Estimated by a model fitted to DFT

- monoclinic Ga2O3, defect pair of substitutional boron on the gallium site and substitutional chlorine on the oxygen site (B_Ga–Cl_O): surrogate DFT-HSE06 E_bind (isolated defects minus complex) for (B_Ga–Cl_O)^{1+} formed from B_Ga^{0} + Cl_O^{1+} 0.84 eV
- monoclinic ZrO2, defect pair of substitutional iodine on the oxygen site and substitutional sulfur on the oxygen site (I_O–S_O): ML-estimated DFT-HSE06 E_bind (isolated defects minus complex) for (I_O–S_O)^{1+} formed from I_O^{1+} + S_O^{0} 0.52 eV
- sinoite (Si2N2O), defect pair of substitutional indium on the silicon site and substitutional nickel on the silicon site (In_Si–Ni_Si): ML-DFT-HSE06 E_bind (isolated defects minus complex) for (In_Si–Ni_Si)^{0} formed from In_Si^{0} + Ni_Si^{0} 0.65 eV
- ferroelectric orthorhombic HfO2, defect pair of substitutional aluminum on the hafnium site and potassium in an interstitial position (Al_Hf–K_i): ML-predicted DFT-HSE06 E_bind (isolated defects minus complex) for Fermi energy at the conduction band edge 0.45 eV
- C (Fd-3m), Na on C's site next to interstitial Cu: estimated DFT-HSE06 E_bind (isolated defects minus complex) for (Na_C–Cu_i)^{2-} formed from Na_C^{2-} + Cu_i^{0} 4.82 eV
- cubic ZnS, defect pair of substitutional yttrium on the zinc site and chromium in an interstitial position (Y_Zn–Cr_i): surrogate DFT-HSE06 E_bind (isolated defects minus complex) for (Y_Zn–Cr_i)^{0} formed from Y_Zn^{1+} + Cr_i^{1-} 0.91 eV
- InGaZnO4 (P2/m), defect pair of substitutional silicon on the oxygen site and substitutional tin on the gallium site (Si_O–Sn_Ga), chemically ordered alloy: estimated DFT-HSE06 E_bind (isolated defects minus complex) for (Si_O–Sn_Ga)^{1+} formed from Si_O^{0} + Sn_Ga^{1+} 0.39 eV
- zinc-blende GaSb, defect pair of substitutional tungsten on the gallium site and sodium in an interstitial position (W_Ga–Na_i): ML-DFT-HSE06 E_bind (isolated defects minus complex) for (W_Ga–Na_i)^{0} formed from W_Ga^{1-} + Na_i^{1+} 0.46 eV
- alpha-SnO, defect pair of substitutional cadmium on the tin site and substitutional potassium on the tin site (Cd_Sn–K_Sn): estimated DFT-HSE06 E_bind (isolated defects minus complex) for Fermi energy at mid-gap 0.12 eV
- diamond cubic Si, defect pair of substitutional zinc and manganese in an interstitial position (Zn_Si–Mn_i): surrogate DFT-HSE06 E_bind (isolated defects minus complex) for Fermi energy at the valence band edge 1.71 eV
- 3C-SiC, defect pair of chromium in an interstitial position and fluorine in an interstitial position (Cr_i–F_i): estimated DFT-HSE06 E_bind (isolated defects minus complex) for Fermi energy at the valence band edge 0.3 eV
- zinc-blende GaAs (F-43m), defect pair of substitutional scandium on the gallium site and substitutional tellurium on the arsenic site (Sc_Ga–Te_As): ML-DFT-HSE06 E_bind (isolated defects minus complex) for (Sc_Ga–Te_As)^{1+} formed from Sc_Ga^{0} + Te_As^{1+} 0.09 eV
- hexagonal La2O3, defect pair of substitutional magnesium on the lanthanum site and substitutional nitrogen on the oxygen site (Mg_La–N_O): ML-predicted DFT-HSE06 E_bind (isolated defects minus complex) for (Mg_La–N_O)^{4+} formed from Mg_La^{1-} + N_O^{5+} 2.23 eV
- zinc-blende InP (F-43m), defect pair of substitutional arsenic on the indium site and substitutional arsenic on the indium site (As_In–As_In): ML-DFT-HSE06 E_bind (isolated defects minus complex) for (As_In–As_In)^{0} formed from As_In^{0} + As_In^{0} 0.36 eV
- theta-Al2O3 (C2/m), defect pair of substitutional phosphorus on the oxygen site and substitutional silicon on the aluminum site (P_O–Si_Al): estimated DFT-HSE06 E_bind (isolated defects minus complex) for neutral pair from neutral constituents 4.43 eV
- cubic BAs (F-43m), defect pair of substitutional fluorine on the arsenic site and potassium in an interstitial position (F_As–K_i): ML-estimated DFT-HSE06 E_bind (isolated defects minus complex) for (F_As–K_i)^{1-} formed from F_As^{2-} + K_i^{1+} 2.18 eV